* α-Li2O(111) on rhombohedral Ge4As2Te7(0001): ML-r²SCAN+rVV10 with HSE06 band edges VBO (film relative to the substrate) -1.1 eV
* R-3m NaInS2(10-14) on Ama2 Sr2SnS4(010), fit 2: ML-r²SCAN+rVV10 with HSE06 band edges VBO (film relative to the substrate) -0.1 eV
* Fm-3m CaTe(100) on I-42m Cu2CdSiTe4(001): ML-r²SCAN+rVV10 with HSE06 band edges VBO (film relative to the substrate) -0.4 eV
* rhombohedral KNdS2(10-14) on cubic NaBr(100), coincidence cell 2: ML-r²SCAN+rVV10 with HSE06 band edges (remark: 4f levels left out) VBO (film relative to the substrate) 1.4 eV
* cubic InP(100) on rhombohedral RbHoSe2(0001): ML-r²SCAN+rVV10 with HSE06 band edges (remark: 4f levels left out) VBO (film relative to the substrate) -0.4 eV
* P63mc CdSe(10-10) on Pm-3m BaSnO3(110), fit 2: ML-r²SCAN+rVV10 with HSE06 band edges VBO (film relative to the substrate) 1.8 eV
* hexagonal AlN(10-10) on hexagonal AlN(11-20): ML-r²SCAN+rVV10 with HSE06 band edges VBO (film relative to the substrate) -0.2 eV
* R3m InGaZnO4(11-20) on Fm-3m LaP(100): ML-r²SCAN+rVV10 with HSE06 band edges VBO (film relative to the substrate) -2.6 eV
* monoclinic InTaO4(110) on rhombohedral Sb2Se3(0001): ML-r²SCAN+rVV10 with HSE06 band edges VBO (film relative to the substrate) -2.7 eV
* pyrochlore La2Sn2O7(100) on orthorhombic OsAs2(101): ML-r²SCAN+rVV10 with HSE06 band edges VBO (film relative to the substrate) -2.6 eV
* tetragonal HgCdTe2(112) [zincblende (110)] on cubic CuI(100): ML-r²SCAN+rVV10 with HSE06 band edges VBO (film relative to the substrate) 0.0 eV
* trigonal GeO2(10-10) on cuprite Cu2O(111): ML-r²SCAN+rVV10 with HSE06 band edges VBO (film relative to the substrate) -2.9 eV
* orthorhombic P(010) on cubic C(110), coincidence cell 2: ML-r²SCAN+rVV10 with HSE06 band edges VBO (film relative to the substrate) 1.6 eV
* tetragonal Cu2CdGeSe4(001) on tetragonal AgGaS2(110): ML-r²SCAN+rVV10 with HSE06 band edges VBO (film relative to the substrate) 1.2 eV
* rhombohedral TiNb3O6(11-20) on tetragonal BaTe2(112): ML-r²SCAN+rVV10 with HSE06 band edges VBO (film relative to the substrate) -0.8 eV
* P-3m1 SrMg2Sb2(0001) on P-4m2 AlInP2(001) [zincblende (100)], fit 3: ML-r²SCAN+rVV10 with HSE06 band edges VBO (film relative to the substrate) 0.5 eV